These notes report only estimates from a machine-learned model of what the named methods would give, not calculations or measurements. Some random noise has been added.

Based on ML-r2SCAN, the interfacial segregation energy for the ScRu/Si(001) heterointerface hosting interstitial nitrogen (remark: an idealized interface) is estimated at -1.6 eV.
For the interface between NiAl(110) and Al-terminated Ti2AlC(0001) (211 MAX type) containing 3.4 atoms of carbon per square nanometre (remark: not checked against measurements), we find the ML-r2SCAN interfacial work of separation to be about 2.41 J/m².
For a system consisting of substitutional titanium adjacent to substitutional titanium in diamond cubic Si (Fd-3m), the ML-HSE06 pair binding energy for neutral pair from neutral constituents (> 0 is attractive) is 1.7 eV.
Estimated binding energy (positive if they attract) (between neutral defects) for a vacant Si site complexed with a Mn substitutional on Ge (Va_Si–Mn_Ge) in zincblende Si0.5Ge0.5 (ordered alloy structure) (ML-HSE06): 1.54 eV.
Going by ML-r2SCAN, the best-site segregation energy (interface minus semiconductor interior) for one cobalt atom in an interstitial position at an interface site in the IrGa/Si(110) stack (remark: an idealized interface) should be -2.2 eV.
ML-r²SCAN+rVV10 | an overlayer of TiAl(101) on TaB(111) (CrB type) with boron at 11.1 atoms per nm² at the buried interface (remark: this method has passed no lab check, and failed one on pairs that react) | relaxed work of separation (cost per unit area of detaching the film, with the impurity on the more favourable face) | 4.1 J/m²
The ML-r2SCAN data give the solute segregation energy (energy with the dopant at its preferred interface site less that with it in the semiconductor) for the PdCu3/Si(110) heterointerface hosting a substitutional bismuth atom (remark: an idealized interface) as about -0.77 eV.
The ML-HSE06 interstitial detachment energy (cost of moving the added interstitial far from the cluster, all species neutral) for the Al_i defect bound to a vacancy whose nearest neighbours include two N in diamond-cubic Ge (Fd-3m) is 4.57 eV.
Using ML-HSE06, we find that the binding energy Eb (neutral defects, > 0 is attractive) for a N–H defect pair (NAs–HAs) in B3 AlAs is 0.7 eV.
Going by ML-HSE06, the association energy (neutral defects, positive = bound) for a carbon–manganese defect pair (C_i–Mn_i) in anatase titania should be 2.7 eV.
Method: ML-r²SCAN+rVV10; property: relaxed interfacial work of separation; structure: Ir(111) on Ta2O5(110) (B-type pentoxide type) with 8.2e14 chlorine atoms per square centimetre trapped beneath the film (remark: this method failed a lab check: a work of adhesion's change between two substrates); value: 0.7 J/m².
The binding energy (positive if they attract) (between neutral defects) for Br on As's site next to C on Ga's site in zinc-blende GaAs (F-43m), according to ML-HSE06, is 0.8 eV.
Question: For an added nitrogen atom on top of the layer paired with one gold atom in place of a host Te atom at nearest-neighbour distance in MoTe2 monolayer, what is the defect binding energy (pair and separate parts all uncharged, positive means bound) in ML-HSE06? Answer: about 0.9 eV.
